Estimates, from a fitted model

# ML-estimated volume per atom [Å³]; ML-estimated bulk modulus [gigapascals]
WSe2Br2 28.2 17.9
Sr2ZrPdO6 12.82 158
Ga2P4C6ClO14 16.51 20.0
ZnH6O2SNCl 11.26 25.1
Ca4GaO8Ta 12.67 130
Cs2TeO3 25.9 19.9
AlCl3H9N3 (No. 2) 11.88 16.2
Ta0.92As0.3Hf0.7 18.75 172
LiCrCo0.8Ni0.2F6 11.07 70
Pr2SiTeS4 24.0 57
B6H5HgBr2N2 14.06 16.3
BaDy7O12 14.91 147
K3NdB2O6 (No. 14) 14.96 58
Cs6Dy21Se34Br 30.4 38.5
CsDySiSe4 30.2 22.4
VSeFO3 12.98 42.1